# Learned estimates of DFT results for real and hypothetical materials (not simulated directly)

At the ML-r²SCAN+rVV10 level, glassy Hf/Ba-doped La$_{2}$O$_{3}$ (6 cation % Hf and 5 cation % Ba) (remark: a learned potential made the glass) shows a Young's modulus of 76 GPa.
According to ML-r2SCAN, Zr$_{2}$AlSn$_{3}$ [Amm2] has a formation energy of -0.45 eV/atom.
At the ML-HSE06 level, Li$_{5}$AgO$_{4}$ [Fddd] shows an estimated band gap of 2.98 eV.
At the ML-r2SCAN level, a neutral La vacancy in La3TbMg4Co4Ge8 [I-4m2] (La-rich) shows a formation energy of 4.20 eV.
According to ML-HSE06, glassy Si-Sc-Al-O (cation ratio Si:Sc:Al = 69:16:15) (remark: a learned potential made the glass) has an estimated gap with tail states of 5.72 eV.
According to ML-r²SCAN+rVV10, glassy Si:H (47 at.% H, density 2.102 g/cm³) (remark: a learned potential made the glass) has a Young's modulus of 76 GPa.
According to ML-r²SCAN+rVV10, glassy nickel-silicon-carbon-nitrogen (8 at.% Ni, 74 at.% Si, 12 at.% C and 6 at.% N, density 2.429 g/cm³) (remark: a learned potential made the glass) has a formation energy of 0.10 eV/atom.
According to ML-r²SCAN with HSE06's shift, glassy Si-Al-B-Ti-O (cation ratio Si:Al:B:Ti = 54:31:9:6) (remark: a learned potential made the glass; this method failed a lab check) has an estimated Tauc gap of 4.64 eV.